Surrogate-model predictions

bixbyite indium oxide, S dopant on an O site adjacent to a Cl interstitial by surrogate HSE06 hybrid DFT -> binding energy (positive if they attract) (between neutral defects) 0.24 eV
HfO2 (Pca21), Be on Hf's site next to interstitial Li by ML-predicted HSE06 hybrid DFT -> binding energy (positive if they attract) (Be_Hf(+1) + Li_i(+1) → Be_Hf–Li_i(+2)) 1 eV
CuAu-I ordered InGaAs2, Li dopant on a Ga site adjacent to an O interstitial, long-range-ordered alloy by ML-HSE06 hybrid DFT -> binding energy (positive if they attract) (Li_Ga(-2) + O_i(0) → Li_Ga–O_i(-2)) 0.34 eV
molybdenite (molybdenum disulfide) (P63/mmc), Ba dopant on a Mo site adjacent to a Fe dopant on a Mo site by ML-estimated HSE06 hybrid DFT -> binding energy (positive if they attract) (Ba_Mo(-2) + Fe_Mo(0) → Ba_Mo–Fe_Mo(-2)) 0.04 eV
zinc oxide (ZnO), Sc dopant on a Zn site adjacent to a Sn dopant on a Zn site by ML-HSE06 hybrid DFT -> binding energy (positive if they attract) (Sc_Zn(+1) + Sn_Zn(+2) → Sc_Zn–Sn_Zn(+3)) -0.84 eV
silicon (Si), substitutional Re adjacent to substitutional Sb by surrogate HSE06 hybrid DFT -> binding energy (positive if they attract) (Re_Si(0) + Sb_Si(+1) + e⁻ → Re_Si–Sb_Si(0)) 0.45 eV
beta-Ga2O3 (C2/m), Al on Ga's site next to Fe on Ga's site by surrogate HSE06 hybrid DFT (remark: shallow levels aren't counted) -> transition level above valence band (+1/0) 0.67 eV
4H-silicon carbide, vanadium dopant on a Si site adjacent to a vanadium dopant on a Si site by estimated HSE06 hybrid DFT -> binding energy (positive if they attract) (vanadium_Si(0) + vanadium_Si(+1) → vanadium_Si–vanadium_Si(+1)) 0.33 eV
romarchite (tin monoxide), Mn dopant on a Sn site adjacent to an Y dopant on a Sn site by ML-HSE06 hybrid DFT -> binding energy (positive if they attract) (between neutral defects) 0.47 eV
cubic yttrium oxide (Ia-3), Mn interstitial adjacent to a Ni interstitial by ML-predicted HSE06 hybrid DFT -> binding energy (positive if they attract) (Mn_i(+2) + Ni_i(+2) → Mn_i–Ni_i(+4)) -0.94 eV
germanium (Ge), V_Ge-mediated Ni_Ge diffusion, +2 charge state by surrogate r2SCAN meta-GGA -> migration barrier 1.24 eV
rhombohedral lanthanum aluminate (R-3c), Ta dopant on a La site adjacent to a Na interstitial by surrogate HSE06 hybrid DFT -> binding energy (positive if they attract) (Fermi level at mid-gap) 0.1 eV
cubic diamond (carbon), substitutional In adjacent to a single vacancy by ML-estimated HSE06 hybrid DFT (remark: shallow levels aren't counted) -> transition level above valence band (-2/-3) 4.32 eV
theta-Al2O3 (C2/m), Br on O's site next to Si on Al's site by estimated HSE06 hybrid DFT -> binding energy (positive if they attract) (Fermi level at the valence band's top) -0.76 eV
wurtzite AlN (P63mc), Mn on Al's site next to Zn on Al's site by estimated HSE06 hybrid DFT -> binding energy (positive if they attract) (Mn_Al(+1) + Zn_Al(-1) → Mn_Al–Zn_Al(0)) 0.71 eV
zinc-blende GaAs (F-43m), Al on Ga's site next to F on As's site by ML-HSE06 hybrid DFT -> binding energy (positive if they attract) (Al_Ga(0) + F_As(0) → Al_Ga–F_As(0)) 0.57 eV
α-calcium fluoride, Na dopant on a Ca site adjacent to a Cl interstitial by ML-predicted HSE06 hybrid DFT -> binding energy (positive if they attract) (between neutral defects) 2.25 eV
zincblende boron nitride, O dopant on a N site adjacent to a Sb dopant on a B site by ML-predicted HSE06 hybrid DFT -> binding energy (positive if they attract) (O_N(+1) + Sb_B(0) → O_N–Sb_B(+1)) 2 eV
Si2N2O (Cmc21), As on O's site next to Cl on N's site by ML-estimated HSE06 hybrid DFT -> binding energy (positive if they attract) (As_O(+1) + Cl_N(+2) → As_O–Cl_N(+3)) -0.7 eV
zircon (ZrSiO4), Sr dopant on a Zr site adjacent to a F interstitial by ML-HSE06 hybrid DFT (remark: shallow levels aren't counted) -> transition level above valence band (-1/-2) 1.85 eV
HZO (HfZrO4) (Pc), C dopant on an O site adjacent to a F interstitial, long-range-ordered alloy by ML-HSE06 hybrid DFT -> binding energy (positive if they attract) (between neutral defects) 3.26 eV
α-quartz silica (P3221), As dopant on a Si site adjacent to a N interstitial by estimated HSE06 hybrid DFT (remark: shallow levels aren't counted) -> transition level above valence band (+1/0) 1.76 eV
zinc-blende GaP (F-43m), interstitial Fe next to interstitial Ni by ML-estimated HSE06 hybrid DFT -> binding energy (positive if they attract) (Fermi level at mid-gap) 0.26 eV
ZnTe (F-43m), Mg migration by the interstitial mechanism, zinc-blende, charge +2 by ML-estimated HSE06 hybrid DFT -> migration barrier 0.66 eV
rutile GeO2 (P42/mnm), Br on O's site next to Nb on Ge's site by ML-estimated HSE06 hybrid DFT -> binding energy (positive if they attract) (Fermi level at the conduction band's bottom) -0.42 eV
2H-tungsten diselenide, Ag dopant on a W site adjacent to a Si dopant on a W site by ML-HSE06 hybrid DFT (remark: shallow levels aren't counted) -> transition level above valence band (-2/-3) 1.25 eV
beryllium oxide (BeO) (P63mc), V_Be-mediated P_Be diffusion, wurtzite, -1 charge state by estimated r2SCAN meta-GGA -> migration barrier 2.69 eV
2H-tungsten disulfide (P63/mmc), B dopant on a W site adjacent to a N dopant on a S site by ML-HSE06 hybrid DFT -> binding energy (positive if they attract) (B_W(-1) + N_S(-1) → B_W–N_S(-2)) -0.57 eV
ZrO2 (P21/c), Mo migration by the interstitial mechanism, monoclinic, charge 0 by estimated HSE06 hybrid DFT -> migration barrier 2.59 eV
beta-Si3N4 (P63/m), In on Si's site next to a vacancy of Si by ML-HSE06 hybrid DFT (remark: shallow levels aren't counted) -> transition level above valence band (-1/-2) 1.83 eV
anatase titanium dioxide, B dopant on a Ti site adjacent to a Ti monovacancy by estimated HSE06 hybrid DFT -> binding energy (positive if they attract) (B_Ti(+1) + v_Ti(0) → B_Ti–v_Ti(+1)) 1.16 eV
hexagonal lanthanum oxide, Cl dopant on an O site adjacent to a native O interstitial by estimated HSE06 hybrid DFT (remark: shallow levels aren't counted) -> transition level above valence band (-2/-3) 5.22 eV